# Values estimated by a neural network for possibly hypothetical materials

Within ML-r2SCAN+U, Lu2Cu6In3GaO12 (space group P-31m) is found to have a bulk modulus of 142 GPa.
Lu3Au3Bi4 (space group I-43d) was studied in ML-r²SCAN, where its bulk modulus equals 80 GPa.
Within ML-r2SCAN+rVV10, LiGaGe2Se7 (space group Fdd2) is found to have a bulk modulus of 21.8 GPa.
monoclinic K2Cr3Te6 (space group C2/m, No. 12) was studied in ML-r²SCAN, where its bulk modulus equals 30.1 GPa.
Within ML-r2SCAN+rVV10, monoclinic Rb2PbSn (space group C2/c, No. 15) is found to have a bulk modulus of 12.5 GPa.
PaSnSb (space group I4/mmm) was studied in ML-r²SCAN, where its bulk modulus equals 84 GPa.
Within ML-r²SCAN, Sr2Co2Sn (space group C2/c) is found to have a bulk modulus of 44.8 GPa.
monoclinic NbVCo2Ge2 (space group Pm, No. 6) was studied in ML-r²SCAN, where its bulk modulus equals 195 GPa.
Within ML-r²SCAN, orthorhombic NaPbBiS3 (space group Fddd, No. 70) is found to have a bulk modulus of 48.2 GPa.
cubic Zr6Si12Rh12Au7 (space group Ia-3d, No. 230) was studied in ML-GGA-PBEsol, where its bulk modulus equals 197 GPa.
Within ML-r²SCAN, orthorhombic Ag2GeS2 (space group Cmc2_1, No. 36) is found to have a bulk modulus of 46.6 GPa.
tetragonal Pt9GaIn2 (space group P4/mmm, No. 123) was studied in ML-r²SCAN, where its bulk modulus equals 225 GPa.